# Output of a DFT surrogate for known or invented materials (not simulated directly)

| Formula | Space group | Functional | Elastic modulus c13 [GPa] |
|---|---|---|---|
| GeBr2 | R-3m | ML-r2SCAN+U+rVV10 | 9 |
| C6H10AmI3O11P2 | C2/c | ML-r2SCAN+rVV10 | 14 |
| Cs2NaCoF6 | Immm | ML-r2SCAN+U | 27 |
| Al2Tm3Ge3 | Cmcm | ML-r²SCAN | 45 |
| YCoSi2Ni11P4 | P4mm | ML-r2SCAN+rVV10 | 146 |
| Y2HfVO6 | R3 | ML-r2SCAN+U | 102 |
| Sr3NiO4 | Cmmm | ML-r²SCAN | 64 |
| Fe4H2Rb2O4 | P21/m | ML-r2SCAN+rVV10 | 26 |
| CaY2Ag2O5 | P3m1 | ML-r²SCAN | 74 |
| La6RhAg5 | C2/m | ML-r²SCAN | 41 |
| BaPd4Cu8 | I4/mmm | ML-r²SCAN | 86 |
| Sr2Ag4Ge2Te7O | P31m | ML-r2SCAN+rVV10 | 25 |
| CsNaCS2 | Pnna | ML-r²SCAN | 13 |
| BaMgGaGeN | P21/m | ML-r2SCAN+rVV10 | 31 |
| Zr5Sc20Zn5Pd6S4 | P4mm | ML-r²SCAN | 64 |
| Sc6CSn | C2/c | ML-r²SCAN | 42 |
| Al9Si10Pd6Pt15Rh5 | P-62m | ML-r²SCAN | 155 |
| Ca6Au5Bi | Cmmm | ML-r²SCAN | 39 |
| Ba5InSe | P4/mmm | ML-r²SCAN | 12 |
| YHf3Al8 | R3m | ML-r²SCAN | 55 |
| Nb3Te4 | P63/m | ML-r²SCAN | 39 |
| Dy3LiGeSe7 | P63 | ML-r²SCAN | 42 |
| Na2B10H10 | P6422 | ML-r²SCAN | 10 |
| CaTiSiNi2O7 | P-1 | ML-r²SCAN | 85 |